Estimated by a model fitted to DFT

ML-estimated r²SCAN+rVV10 gives PtSi(101) [Pnma] deposited on TaIr3(110) [Pm-3m] an ideal work of separation of 4.6 J/m^2.